Surrogate-model predictions

tetragonal TaAs (101) with a hexagonal NbSe₂ (0001) overlayer
functional: estimated r2SCAN+rVV10
work of separation: 0.85 J/m²

trigonal MgAl₂C₂ (101̄1) with a cubic BaSe (100) overlayer
functional: estimated r2SCAN+rVV10
work of separation: 0.57 J/m²

cubic Li₂Te (111) with a cubic GaP (111)B overlayer
functional: estimated r2SCAN+rVV10
work of separation: 0.68 J/m²

P63/mmc Ti2GaN(0001) on Pm-3m ScAl3(111)
functional: estimated r2SCAN+rVV10
work of separation: 4.41 J/m²

Sb(0001) on PdSi(111) (MnP structure)
functional: estimated r2SCAN+rVV10
remark: this method has passed no lab check, and failed one on pairs that react
work of separation: 0.99 J/m²

Ti (0001) in contact with C (001) (diamond type)
functional: estimated r2SCAN+rVV10
remark: this method failed its lab check
work of separation: 5.38 J/m²

Be (0001) in contact with M′-fergusonite-structured YTaO₄ (010)
functional: estimated r2SCAN+rVV10
remark: this method failed a lab check: a work of adhesion's change between two substrates
work of separation: 0.7 J/m²

tetragonal Tb₂O₂Te (101) with an orthorhombic GeSe (100) overlayer
functional: estimated r2SCAN+rVV10
work of separation: 0.66 J/m²